Machine-learning estimates, not calculations

[ML-DFT-r2SCAN] garnet Y3Al5O12 (space group Ia-3d, No. 230), migration of the As_O–V_O pair, q = -1: migration barrier = 3.54 eV
[surrogate DFT-HSE06] zincblende gallium(III) antimonide (space group F-43m, No. 216), interstitial Sn (Sn_i) diffusion, q = +2: migration barrier = 1.26 eV
[ML-DFT-HSE06] rocksalt magnesium monoxide (space group Fm-3m, No. 225), interstitial Bi (Bi_i) diffusion, q = +5: migration barrier = 4.01 eV
[ML-estimated DFT-HSE06] zincblende zinc monoselenide (space group F-43m, No. 216), migration of the F_Se–V_Se pair, q = +1: migration barrier = 2.33 eV
[ML-predicted DFT-r2SCAN] bixbyite diindium trioxide (space group Ia-3, No. 206), interstitial Ta (Ta_i) diffusion, q = +2: migration barrier = 1.86 eV
[ML-DFT-r2SCAN] rhombohedral yttrium oxide fluoride (space group R-3m, No. 166), migration of the Ta_Y–V_Y pair, q = -2: migration barrier = 3.32 eV
[surrogate DFT-r2SCAN] corundum aluminum(III) oxide (space group R-3c, No. 167), interstitial Ta (Ta_i) diffusion, q = +3: migration barrier = 3.34 eV
[surrogate DFT-r2SCAN] bixbyite yttrium sesquioxide (space group Ia-3, No. 206), interstitial Ni (Ni_i) diffusion, q = +1: migration barrier = 0.84 eV
[surrogate DFT-HSE06] α-quartz silicon(IV) oxide (space group P3221, No. 154), interstitial F (F_i) diffusion, q = +1: migration barrier = 1.6 eV
[ML-estimated DFT-r2SCAN] rutile titanium(IV) oxide (space group P42/mnm, No. 136), migration of the F_O–V_O pair, q = +1: migration barrier = 1.95 eV
[ML-estimated DFT-r2SCAN] 4H-carborundum (space group P63mc, No. 186), migration of the As_Si–V_Si pair, q = -1: migration barrier = 3.91 eV
[ML-DFT-HSE06] zincblende indium monophosphide (space group F-43m, No. 216), interstitial Ge (Ge_i) diffusion, q = +4: migration barrier = 1.99 eV